Surrogate-model predictions

| Formula | Method | Remark | Result |
|---|---|---|---|
| film of cubic Na2S (110) on hexagonal GaS (0001) | ML-estimated r²SCAN+rVV10 | - | work per unit area to separate the interface into two free surfaces 0.27 J/m² |
| film of MAX-phase Ti2GaN (10-11) on rhombohedral MgCN2 (11-20) | ML-estimated r²SCAN+rVV10 | this method failed a lab check: work of separation | work per unit area to separate the interface into two free surfaces 1.1 J/m² |
| Pm-3m NdHg(100) on F-43m BN(100) | ML-estimated r²SCAN+rVV10 | this method failed a lab check: work of separation | work per unit area to separate the interface into two free surfaces 3.99 J/m² |
| film of hexagonal C (0001) on cubic LuRh2 (100) | ML-estimated r²SCAN+rVV10 | - | work per unit area to separate the interface into two free surfaces 1.02 J/m² |
| film of monoclinic Ir4Si5 (001) on CsCl-type YbIn (100) | ML-estimated r²SCAN+rVV10 | - | work per unit area to separate the interface into two free surfaces 2.73 J/m² |
| zircon-structured HfSiO4 (100)–V (110) interface | ML-estimated r²SCAN+rVV10 | this method failed a lab check: a work of adhesion's change between two substrates | reversible work per unit area to separate the interface into two free surfaces 1.68 J/m² |
| film of β-Ta2N (11-2-1) on hexagonal Ti2InN (0001) | ML-estimated r²SCAN+rVV10 | - | work per unit area to separate the interface into two free surfaces 4.79 J/m² |
| film of cubic FeNi3 (110) on TaN (10-10) [P-62m] | ML-estimated r²SCAN+rVV10 | - | work per unit area to separate the interface into two free surfaces 4.01 J/m² |
| C40-structured TaSi2 (10−11)–Rh (001) interface | ML-estimated r²SCAN+rVV10 | this method has passed no lab check, and failed one on pairs that react | reversible work per unit area to separate the interface into two free surfaces 5.09 J/m² |
| β-YF3-structured YF3 (001)–Rh (111) interface | ML-estimated r²SCAN+rVV10 | this method failed a lab check: a work of adhesion's change between two substrates | reversible work per unit area to separate the interface into two free surfaces 0.78 J/m² |
| Imma Zn2SnO4(001) [spinel (100)] on Fm-3m PbSe(100) | ML-estimated r²SCAN+rVV10 | - | work per unit area to separate the interface into two free surfaces 1.15 J/m² |
| film of cubic ZrMo2 (111) on rock-salt NdTe (100) | ML-estimated r²SCAN+rVV10 | - | work per unit area to separate the interface into two free surfaces 2.44 J/m² |